# ML estimates for possibly hypothetical materials (not first-principles results)

When a Sb_Sn center in SnSr2 in #62 is calculated with ML-r²SCAN with HSE06 band edges (remark: further charges may be stable), the transition level above valence band (0/-1) is 0.77 eV.
When an Al_In center in AlBeInTe4 in #82 is calculated with ML-r²SCAN with HSE06 band edges (remark: further charges may be stable), the transition level above valence band (0/-1) is 1.92 eV.
When a Nb_Zr center in K4O4Zr in #2 is calculated with ML-HSE06 (remark: further charges may be stable), the transition level above valence band (0/-1) is 4.93 eV.
We ran ML-HSE06 on a Se_N center in C2N2Se2Sr in #15 (remark: further charges may be stable) and found that its transition level above valence band (0/-1) is 2.50 eV.
When a Zn_La center in La2O7Sn2 in #14 is calculated with ML-HSE06 (remark: further charges may be stable), the transition level above valence band (0/-1) is 0.98 eV.
When a Mn_Mg center in Li2MgSi in #215 is calculated with ML-r²SCAN with HSE06 band edges (remark: further charges may be stable), the transition level above valence band (0/-1) is 0.35 eV.
When a Co_Hg center in BeHgS2 in #33 is calculated with ML-r²SCAN with HSE06 band edges (remark: further charges may be stable), the transition level above valence band (0/-1) is 2.42 eV.
We ran ML-HSE06 on an Al-for-Bi substitution in orthorhombic CuBiZrS₄ in Imma (remark: further charges may be stable) and found that its transition level above valence band (0/-1) is 1.07 eV.
When S on F's site in BaSb2F12 in P-1 is calculated with ML-r²SCAN+rVV10 with HSE06 band edges (remark: further charges may be stable), the transition level above valence band (0/-1) is 5.87 eV.
We ran ML-r²SCAN with HSE06 band edges on a Cl_O center in AgInO2 in #166 (remark: further charges may be stable) and found that its transition level above valence band (0/-1) is 1.92 eV.
When a P_Si center in FeRuSiTi in #216 is calculated with ML-HSE06 (remark: further charges may be stable), the transition level above valence band (0/-1) is 1.22 eV.
When a Si_V center in Cu3Te4V in #215 is calculated with ML-r²SCAN+rVV10 with HSE06 band edges (remark: further charges may be stable), the transition level above valence band (0/-1) is 0.13 eV.
When a N_i center in NP3Sr6 in #167 is calculated with ML-r²SCAN with HSE06 band edges (remark: further charges may be stable), the transition level above valence band (0/-1) is 1.29 eV.
When a N_Se center in Ag2In2SeTe3 in #5 is calculated with ML-r²SCAN+rVV10 with HSE06 band edges (remark: further charges may be stable), the transition level above valence band (0/-1) is 0.02 eV.
We ran ML-DD-RSH-CAM on a Vac_Te center in Ag2Ga2SeTe3 in #5 (remark: further charges may be stable) and found that its transition level above valence band (0/-1) is 0.97 eV.
We ran ML-r²SCAN with HSE06 band edges on an Al_Ge center in Ge3O9Sc2 in #8 (remark: further charges may be stable) and found that its transition level above valence band (0/-1) is 1.11 eV.
We ran ML-DD-RSH-CAM on a Vac_S center in Ge5S4Se5Sn4 in #62 (remark: further charges may be stable) and found that its transition level above valence band (0/-1) is 0.94 eV.
When a Vac_Ca center in CaClO4Re in #12 is calculated with ML-r²SCAN with HSE06 band edges (remark: further charges may be stable), the transition level above valence band (0/-1) is 1.50 eV.
When Se on In's site in In2TeSe2 in I41md is calculated with ML-HSE06 (remark: further charges may be stable), the transition level above valence band (0/-1) is 0.87 eV.
When a Ni_Mg center in CMgN2 in #194 is calculated with ML-r²SCAN with HSE06 band edges (remark: further charges may be stable), the transition level above valence band (0/-1) is 3.65 eV.
We ran ML-r²SCAN with HSE06 band edges on a Ge_Sb center in GaIr2Nb2Sb in #122 (remark: further charges may be stable) and found that its transition level above valence band (0/-1) is 0.00 eV.
We ran ML-DD-RSH-CAM on a N_Se center in MoSe3 in #2 (remark: further charges may be stable) and found that its transition level above valence band (0/-1) is 0.89 eV.